Calculated results with some random noise added

Within approximate HSE06, a pair made of nitrogen at the oxygen position and lithium at the gallium position in beta-gallia is found to have a (-2/-3) CTL below the CBM of 0.25 eV.
Sodium at the calcium position in alpha-calcium difluoride was studied in approximate HSE06, where its (0/-1) CTL above the VBM equals 1.25 eV.
Within approximate HSE06, a pair made of strontium at the zirconium position and carbon at the oxygen position in monoclinic zirconium oxide (P2_1/c, No. 14) is found to have a (-2/-4) CTL above the VBM of 3.87 eV.
Within approximate r2SCAN, vacancy-assisted diffusion of substitutional germanium on cobalt sites in hcp cobalt metal is found to have an energy barrier for three-dimensional migration of 0.92 eV.
Within approximate HSE06, a pair made of scandium at the magnesium position and aluminum at the magnesium position in magnesium monoxide is found to have a pair binding energy (Fermi level at the valence band maximum, energy cost of separating the pair) of -0.61 eV.
Within approximate HSE06, a pair made of a hydrogen interstitial and barium at the hafnium position in m-hafnium dioxide is found to have a (-1/-3) CTL above the VBM of 4.39 eV.
A pair made of carbon on a lattice site and aluminum on a lattice site in germanium was studied in approximate HSE06, where its pair binding energy (Fermi level at the valence band maximum, energy cost of separating the pair) equals 0.66 eV.
Migration of the molybdenum interstitial in α-quartz germanium oxide (+2 charge state, unpaired electrons: 2) was studied in approximate HSE06, where its E_mig along [0 0 1] equals 1.14 eV.
Within approximate r2SCAN, Cr migration by the interstitial mechanism in Si3N4 (P63/m) (β-phase, charge +1, unpaired electrons: 5) is found to have an E_mig along [0 0 1] of 0.09 eV.
A pair made of a hydrogen interstitial and carbon at the oxygen position in sapphire (aluminium oxide) was studied in approximate HSE06 (remark: C_O–H_i(+7) may not be converged; C_O(+6) may not be converged), where its pair binding energy ((C_O-H_i)⁺⁷ from C_O⁺⁶ + H_i⁺¹, energy cost of separating the pair) equals -2.15 eV.
Ti on Mo's site next to interstitial H in 2H-MoS2 (P63/mmc) was studied in approximate HSE06, where its (0/-1) CTL above the VBM equals 0.39 eV.
A pair made of nitrogen at the oxygen position and gallium at the zinc position in zinc monoxide was studied in approximate HSE06, where its pair binding energy ((Ga_Zn-N_O)⁰ from Ga_Zn⁺¹ + N_O⁻¹, energy cost of separating the pair) equals 0.79 eV.
Within approximate HSE06, a pair made of a hydrogen interstitial and chlorine at the selenium position in zinc monoselenide (remark: Cl_Se–H_i(+2) is lower with its parts further apart) is found to have a pair binding energy ((Cl_Se-H_i)⁺² from Cl_Se⁺¹ + H_i⁺¹, energy cost of separating the pair) of -0.21 eV.
Within approximate HSE06, P migration by the interstitial mechanism in SrTiO3 (I4/mcm) (tetragonal, charge +5) is found to have an energy barrier for three-dimensional migration of 2.14 eV.
A pair made of oxygen at the arsenic position and magnesium at the gallium position in gallium monoarsenide was studied in approximate HSE06, where its pair binding energy ((Mg_Ga-O_As)⁰ from Mg_Ga⁻¹ + O_As⁺¹, energy cost of separating the pair) equals 1.39 eV.
A pair made of magnesium at the gallium position and boron at the gallium position in gallium mononitride was studied in approximate HSE06, where its pair binding energy ((B_Ga-Mg_Ga)⁻¹ from B_Ga⁰ + Mg_Ga⁻¹, energy cost of separating the pair) equals 0.16 eV.
Within approximate HSE06, a pair made of a potassium interstitial and aluminum at the silicon position in quartz (silicon(IV) oxide) (P3_221, No. 154) (remark: the host may rearrange around Al_Si–K_i(-2); some electrons of Al_Si–K_i(-2) may be the host's own; the host may rearrange around K_i(-1)) is found to have a pair binding energy ((Al_Si-K_i)⁻² from Al_Si⁻¹ + K_i⁻¹, energy cost of separating the pair) of 0.2 eV.
As on Si's site next to a vacancy of Si in zinc-blende SiGe (F-43m) (an ordered alloy) was studied in approximate HSE06 (remark: As_Si–v_Si(0) can rearrange into a lower defect; As_Si–v_Si(-1) can rearrange into a lower defect), where its (0/-1) CTL above the VBM equals 0.2 eV.
Within approximate r2SCAN, vacancy-assisted diffusion of substitutional aluminum on nickel sites in fluorite-type nickel disilicide (remark: In r2SCAN the search met a form with two or more host atoms on other elements' sites, 3.2 eV under the path's top) is found to have an energy barrier for three-dimensional migration of 3.66 eV.
Within approximate HSE06, a pair made of the gallium vacancy and zinc at the gallium position in CuAu-type In0.5Ga0.5As (ordered arrangement of the alloy atoms) (remark: Zn_Ga–v_Ga(-1) can rearrange into a lower defect; Zn_Ga–v_Ga can rearrange into a lower defect; v_Ga can rearrange into a lower defect) is found to have a pair binding energy (neutral defects, energy cost of separating the pair) of 0.09 eV.
Within approximate HSE06, a pair made of tin on a lattice site and selenium on a lattice site in elemental silicon is found to have a (+2/+1) CTL below the CBM of 0.83 eV.
A pair made of sodium at the copper position and nitrogen at the oxygen position in cuprite (dicopper oxide) was studied in approximate HSE06, where its (0/-1) CTL above the VBM equals 1.4 eV.
Within approximate HSE06, a pair made of the tungsten vacancy and tantalum at the tungsten position in 2H-tungsten(IV) selenide (remark: Ta_W–v_W(-3) may not be converged) is found to have a (-2/-3) CTL above the VBM of 1.43 eV.
Within approximate HSE06, a pair made of the indium vacancy and silicon at the indium position in indium monophosphide (remark: Si_In–v_In can rearrange into a lower defect; v_In can rearrange into a lower defect) is found to have a pair binding energy ((Si_In-V_In)⁻² from Si_In⁺¹ + V_In⁻³, energy cost of separating the pair) of 1.16 eV.
Within approximate r2SCAN, migration of the tantalum interstitial in zinc-blende boron nitride (+2 charge state, unpaired electrons: 1) is found to have an energy barrier for three-dimensional migration of 1.88 eV.
N on O's site next to Zn on In's site in bixbyite In2O3 (Ia-3) was studied in approximate HSE06, where its pair binding energy ((N_O-Zn_In)⁻¹ from N_O⁰ + Zn_In⁻¹, energy cost of separating the pair) equals 0.54 eV.
Within approximate HSE06, a pair made of the silicon vacancy and magnesium at the silicon position in 4H-carborundum (remark: Mg_Si–v_Si can rearrange into a lower defect; v_Si can rearrange into a lower defect) is found to have a pair binding energy ((Mg_Si-V_Si)⁺¹ from Mg_Si⁺¹ + V_Si⁰, energy cost of separating the pair) of 1.46 eV.
Migration of the bromine interstitial in zinc telluride (-1 charge state) was studied in approximate r2SCAN, where its energy barrier for three-dimensional migration equals 0.91 eV.
Within approximate r2SCAN, Ag migration by the interstitial mechanism in La2O3 (P-3m1) (hexagonal, charge +1) is found to have a migration energy for two-dimensional diffusion in the (0 0 1) plane of 0.87 eV.
Within approximate r2SCAN, migration of the gold interstitial in gallium monophosphide (-1 charge state) is found to have an energy barrier for three-dimensional migration of 1.01 eV.
Mg on Hf's site next to Sr on Hf's site in HfZrO4 (Pc) (an ordered alloy) was studied in approximate HSE06 (remark: the host may rearrange around Mg_Hf(0)), where its pair binding energy ((Mg_Hf-Sr_Hf)⁰ from Mg_Hf⁰ + Sr_Hf⁰, energy cost of separating the pair) equals 1.25 eV.
A pair made of the titanium vacancy and niobium at the titanium position in rutile (titanium(IV) oxide) was studied in approximate HSE06 (remark: sensitive to the host's soft mode; the host may rearrange around Nb_Ti–v_Ti(+1); the host may rearrange around v_Ti(0)), where its pair binding energy (Fermi level at the host's own trapped hole's level, energy cost of separating the pair) equals 0.07 eV.